These calculated values have been blurred a little, so none is exact

| Formula | Space group | Case | Method | Remark | Result |
|---|---|---|---|---|---|
| rhombohedral lanthanum aluminum oxide | - | vanadium hopping between interstitial positions, q=+2, unpaired electrons: 3 | approximate r²SCAN | - | migration barrier height along [1 2 -1] 0.56 eV |
| SiC | P63mc | N_C–V_C complex [+2], 4H, unpaired electrons: 1 | approximate r2SCAN | - | activation energy for migration (within the (0 0 1) plane) 4.4 eV |
| cubic BN | - | W_i carrying total charge +2 | approximate HSE06 | - | migration energy (in all three dimensions) 2 eV |
| TiO2 | - | interstitial Pt atom, q = +2, rutile | approximate HSE06 | - | hopping barrier for long-range diffusion (along [0 0 1]) 1.08 eV |
| monoclinic HfO2 | - | diffusing Mg interstitials carrying total charge +2 | approximate r2SCAN | - | migration barrier (within the (-1 0 2) plane) 2.44 eV |
| InP | F-43m | mobile interstitial Al in the +3 charge state, zinc-blende | approximate r2SCAN | - | hopping barrier for long-range diffusion (in all three dimensions) 1.61 eV |
| WSe2 | - | N on interstitial sites in the -1 charge state, bulk 2H | approximate r2SCAN | - | hopping barrier for long-range diffusion (within the (0 0 1) plane) 2.02 eV |
| bulk 2H-MoS2 | - | F_i with charge -1 | approximate r2SCAN | r2SCAN's barrier changed by -0.11 eV from the smaller supercell to the larger, so it may not be converged in the cell's size | kinetic barrier to long-range diffusion (within the (0 0 1) plane) 1.56 eV |